## Ba2La2CuBr6F6 (space group P63)
ML-r2SCAN results
minimum lattice thermal conductivity: 0.485 W/(m K)

## orthorhombic Co9Ni3Ge3Mo (space group No. 63)
ML-r2SCAN results
remark: probably metallic, and in good metals electrons carry most of the heat
minimum lattice thermal conductivity: 1.32 W/(m K)

## tetragonal Ta2NbSi2 (space group No. 127)
ML-r2SCAN results
remark: probably metallic, and in good metals electrons carry most of the heat
minimum lattice thermal conductivity: 1.13 W/(m K)

## MgScZn2Cu2As2 (space group P321)
ML-r2SCAN results
remark: probably metallic, and in good metals electrons carry most of the heat
minimum lattice thermal conductivity: 0.85 W/(m K)

## orthorhombic BaTi2CrRe2O14 (space group No. 18)
ML-r2SCAN+rVV10 results
minimum lattice thermal conductivity: 0.98 W/(m K)

## monoclinic BaInSe2 (space group No. 14)
ML-r2SCAN results
minimum lattice thermal conductivity: 0.359 W/(m K)

## rhombohedral CoZrO3 (space group No. 148)
ML-r2SCAN+U results
minimum lattice thermal conductivity: 1.45 W/(m K)

## tetragonal YNiPdFe2 (space group No. 119)
ML-r2SCAN results
remark: probably metallic, and in good metals electrons carry most of the heat
minimum lattice thermal conductivity: 0.85 W/(m K)